Q: What does ML-r2SCAN+rVV10 give for amorphous Zr43Te35Nb22 oxide (remark: a learned potential made the glass)?
A: The formation energy is -2.60 eV atom⁻¹.

Task: estimate the ML-r2SCAN+rVV10 result for glassy Hf0.43Zr0.34Y0.23O1.89 (remark: a learned potential made the glass).
Answer: formation energy -3.75 eV atom⁻¹

Task: estimate the ML-r2SCAN+rVV10 result for glassy La0.47Ti0.39Al0.14O1.7 (remark: a learned potential made the glass).
Answer: formation energy -3.57 eV atom⁻¹

Task: estimate the ML-r2SCAN+rVV10 result for amorphous Fe53P42Ti5 oxide (remark: a learned potential made the glass).
Answer: formation energy -2.40 eV atom⁻¹